Estimated by a model fitted to DFT

According to ML-predicted HSE06 hybrid DFT, a nearest-neighbor Feᵢ–P_O pair in tetragonal rutile tin dioxide has an association energy (neutral pair from neutral constituents, energy released on pairing) of 1.48 eV.
At the surrogate HSE06 hybrid DFT level, Mo on Ge's site next to interstitial C in α-quartz GeO2 in P3121 shows an association energy (Fermi level at the conduction band minimum, energy released on pairing) of 1.65 eV.
At the ML-HSE06 hybrid DFT level, a nearest-neighbor S_Te–Ag_Cd pair in cadmium telluride shows an association energy ((Ag_Cd-S_Te)⁰ formed from Ag_Cd⁰ + S_Te⁰, energy released on pairing) of 0.12 eV.
At the surrogate HSE06 hybrid DFT level, Sn on Mo's site next to a vacancy of S in 2H-MoS2 in P63/mmc shows an association energy (neutral pair from neutral constituents, energy released on pairing) of 0.76 eV.
At the ML-HSE06 hybrid DFT level, a nearest-neighbor Hᵢ–B_Hf pair in ferroelectric orthorhombic hafnium oxide shows an association energy (Fermi level at the host's own trapped hole's level, energy released on pairing) of 0.77 eV.
According to ML-estimated HSE06 hybrid DFT, a nearest-neighbor Beᵢ–Al_In pair in bixbyite indium oxide in Ia-3 has an association energy ((Al_In-Beᵢ)²⁺ formed from Al_In⁰ + Beᵢ²⁺, energy released on pairing) of 0.43 eV.
At the ML-estimated HSE06 hybrid DFT level, a nearest-neighbor Na_Ga–Cu_Ga pair in gallium arsenide shows an association energy (neutral pair from neutral constituents, energy released on pairing) of 0.52 eV.
According to ML-estimated HSE06 hybrid DFT, a nearest-neighbor V_Ga–Fe_Ga pair in monoclinic IGZO in P2/m (ordered mixed crystal) has an association energy (Fermi level at the valence band maximum, energy released on pairing) of 0.69 eV.
At the surrogate HSE06 hybrid DFT level, a nearest-neighbor Zn_Si–In_Si pair in β-silicon nitride shows an association energy ((In_Si-Zn_Si)²⁻ formed from In_Si⁻ + Zn_Si⁻, energy released on pairing) of -0.35 eV.
At the surrogate HSE06 hybrid DFT level, a nearest-neighbor Sc_Si–Sb_C pair in 4H-silicon carbide shows an association energy ((Sb_C-Sc_Si)⁰ formed from Sb_C⁺ + Sc_Si⁻, energy released on pairing) of 0.64 eV.
At the ML-HSE06 hybrid DFT level, Nb on Si's site next to interstitial Cu in alpha-quartz SiO2 in P3221 shows an association energy ((Nb_Si-Cuᵢ)³⁺ formed from Nb_Si⁺ + Cuᵢ²⁺, energy released on pairing) of -1.35 eV.
At the ML-predicted HSE06 hybrid DFT level, a nearest-neighbor Zn_Sn–Li_Sn pair in α-tin monoxide in P4/nmm shows an association energy (Fermi level at the valence band maximum, energy released on pairing) of 0.16 eV.
According to ML-HSE06 hybrid DFT, a nearest-neighbor Si_Hf–Sc_Si pair in zircon-type hafnium silicate has an association energy ((Sc_Si-Si_Hf)²⁻ formed from Sc_Si⁻ + Si_Hf⁻, energy released on pairing) of 0.47 eV.
According to ML-estimated HSE06 hybrid DFT, a nearest-neighbor Nb_Al–Li_Al pair in aluminum nitride has an association energy ((Li_Al-Nb_Al)⁻ formed from Li_Al²⁻ + Nb_Al⁺, energy released on pairing) of 1.39 eV.
According to surrogate HSE06 hybrid DFT, a nearest-neighbor Clᵢ–Ca_Ga pair in beta-gallium oxide has an association energy ((Ca_Ga-Clᵢ)⁺ formed from Ca_Ga⁰ + Clᵢ⁺, energy released on pairing) of 0.67 eV.
According to ML-HSE06 hybrid DFT, a vanadium interstitial paired with substitutional As in germanium has an association energy (Fermi level in the middle of the gap, energy released on pairing) of -0.05 eV.
At the surrogate HSE06 hybrid DFT level, a nearest-neighbor Fᵢ–W_Ti pair in tetragonal strontium titanate in I4/mcm shows an association energy ((W_Ti-Fᵢ)³⁺ formed from W_Ti²⁺ + Fᵢ⁺, energy released on pairing) of -0.13 eV.
At the estimated HSE06 hybrid DFT level, Be on W's site next to N on Se's site in 2H-WSe2 in P63/mmc shows an association energy ((Be_W-N_Se)⁰ formed from Be_W⁰ + N_Se⁰, energy released on pairing) of 0.05 eV.
At the ML-estimated HSE06 hybrid DFT level, a nearest-neighbor V_Ge–Nb_Si pair in zinc-blende SiGe (ordered mixed crystal) shows an association energy (neutral pair from neutral constituents, energy released on pairing) of 1.61 eV.
According to ML-estimated HSE06 hybrid DFT, a nearest-neighbor V_Ga–Li_Ga pair in gallium nitride has an association energy ((Li_Ga-V_Ga)⁺ formed from Li_Ga⁰ + V_Ga⁺, energy released on pairing) of 1.85 eV.
According to estimated HSE06 hybrid DFT, a nearest-neighbor Naᵢ–Sr_La pair in hexagonal lanthanum oxide has an association energy ((Sr_La-Naᵢ)²⁻ formed from Sr_La⁻ + Naᵢ⁻, energy released on pairing) of 0.09 eV.
According to ML-HSE06 hybrid DFT, interstitial Cr next to interstitial Li in θ-Al2O3 in C2/m has an association energy ((Crᵢ-Liᵢ)⁻ formed from Crᵢ⁰ + Liᵢ⁻, energy released on pairing) of 1.03 eV.
At the surrogate HSE06 hybrid DFT level, Zr on Si's site next to interstitial Cu in diamond cubic Si in Fd-3m shows an association energy (Fermi level at the conduction band minimum, energy released on pairing) of 0.26 eV.
At the estimated HSE06 hybrid DFT level, Mg on Si's site next to Ti on Si's site in Si2N2O in Cmc21 shows an association energy ((Mg_Si-Ti_Si)⁻ formed from Mg_Si⁻ + Ti_Si⁰, energy released on pairing) of 0.44 eV.
According to surrogate HSE06 hybrid DFT, a nearest-neighbor Cᵢ–W_Zr pair in monoclinic zirconia has an association energy ((W_Zr-Cᵢ)⁻ formed from W_Zr⁰ + Cᵢ⁻, energy released on pairing) of 1.57 eV.
According to surrogate HSE06 hybrid DFT, a nearest-neighbor Si_Ga–Li_In pair in CuAu-I ordered InGaAs₂ (ordered mixed crystal) has an association energy (Fermi level at the conduction band minimum, energy released on pairing) of 0.56 eV.
According to estimated HSE06 hybrid DFT, a nearest-neighbor Mo_Cu–Ga_Cu pair in cuprite (cuprous oxide) has an association energy ((Ga_Cu-Mo_Cu)⁺ formed from Ga_Cu⁰ + Mo_Cu⁺, energy released on pairing) of 0.13 eV.
According to ML-predicted HSE06 hybrid DFT, a nearest-neighbor S_O–Fe_Zn pair in zinc oxide has an association energy ((Fe_Zn-S_O)⁰ formed from Fe_Zn⁰ + S_O⁰, energy released on pairing) of 0.12 eV.
According to ML-predicted HSE06 hybrid DFT, a nearest-neighbor Fᵢ–Te_O pair in magnesium oxide has an association energy ((Te_O-Fᵢ)⁵⁺ formed from Te_O⁴⁺ + Fᵢ⁺, energy released on pairing) of 1.87 eV.
At the estimated HSE06 hybrid DFT level, S on F's site next to interstitial F in CaF2 in Fm-3m shows an association energy (neutral pair from neutral constituents, energy released on pairing) of 3.94 eV.
At the ML-estimated HSE06 hybrid DFT level, a nearest-neighbor Mo_W–Mg_W pair in 2H-tungsten disulfide shows an association energy (neutral pair from neutral constituents, energy released on pairing) of 0.07 eV.
At the estimated HSE06 hybrid DFT level, a nearest-neighbor Naᵢ–P_Be pair in alpha-beryllium oxide shows an association energy ((P_Be-Naᵢ)⁰ formed from P_Be⁻ + Naᵢ⁺, energy released on pairing) of 1.54 eV.